Rough figures, taken from calculations and perturbed at random.

Based on approximate DFT-r2SCAN, the (0/−) CTL above the VBM for a sulfur-for-oxygen substitution paired with a zirconium-for-hafnium substitution in monoclinic HfO2 is estimated at about 4.83 eV.
This section concerns a hafnium-for-aluminum substitution paired with a zirconium-for-aluminum substitution in w-AlN, whose (2+/+) CTL above the VBM in approximate DFT-r2SCAN is 2.8 eV.
We report the approximate DFT-r2SCAN (2−/3−) CTL above the VBM for a strontium-for-hafnium substitution paired with a tantalum-for-hafnium substitution in monoclinic HfO2 (P2_1/c) as about 4.38 eV.
What does approximate DFT-HSE06 give for the (0/−) CTL above the VBM of a calcium-for-aluminum substitution paired with a missing nitrogen atom in w-AlN? 4.5 eV.
Checked the approximate PBE0 (−/2−) CTL above the VBM for a scandium-for-aluminum substitution paired with a missing aluminum atom in wurtzite AlN (P6_3mc) (remark: Sc_Al–v_Al can rearrange into a lower defect) and got about 2.71 eV.
The approximate PBE0 data give the (2+/+) CTL above the VBM for a magnesium-for-aluminum substitution paired with a strontium-for-lanthanum substitution in rhombohedral AlLaO3 (R-3c) (remark: the host may rearrange around Mg_Al–Sr_La(+2); the host may rearrange around Mg_Al–Sr_La(+1)) as 0.81 eV.
For the (0/2−) CTL above the VBM of a zirconium-for-hafnium substitution paired with an oxygen interstitial in monoclinic HfO2 (P2_1/c), approximate DFT-r2SCAN yields about 2.14 eV.
Q: What is the approximate DFT-r2SCAN (2+/0) CTL above the VBM for a phosphorus-for-silicon substitution paired with a hydrogen interstitial defect in hafnon (HfSiO4)? A: about 3.3 eV.
The approximate DFT-r2SCAN (3+/2+) CTL above the VBM for an oxygen divacancy in hexagonal La2O3 (P-3m1) is 2.95 eV.
Our approximate DFT-r2SCAN estimate of the (3+/2+) CTL above the VBM for a calcium-for-aluminum substitution paired with a copper interstitial defect in sapphire (Al2O3) (remark: Ca_Al–Cu_i(+3) may not be converged) is about -0.89 eV.
Based on approximate DFT-r2SCAN, the (−/2−) CTL above the VBM for a tellurium-for-phosphorus substitution paired with a missing gallium atom in 3C-GaP is estimated at 0.6 eV.
Approximate PBE0 | F on O's site next to N on O's site in α-quartz SiO2 (P3221) (remark: F_O–N_O(+1) has rearranged away from the named sites; F_O–N_O(0) has rearranged away from the named sites) | (+/0) CTL above the VBM | about 1.2 eV
The approximate DFT-r2SCAN number for the (0/−) CTL above the VBM of a missing magnesium atom paired with a hydrogen interstitial defect in rocksalt MgO is about 0.1 eV.
For a phosphorus-for-silicon substitution paired with a silicon antisite on the hafnium site in HfSiO4 (I4_1/amd) (remark: P_Si–Si_Hf(-4) may not be converged; the host may rearrange around P_Si–Si_Hf(-4)), we find the approximate PBE0 (−/4−) CTL above the VBM to be about 5.92 eV.
Next is a beryllium-for-gallium substitution paired with a missing gallium atom in zincblende GaAs (remark: Be_Ga–v_Ga can rearrange into a lower defect), where approximate DFT-HSE06 puts the (2−/3−) CTL above the VBM at about 0.3 eV.
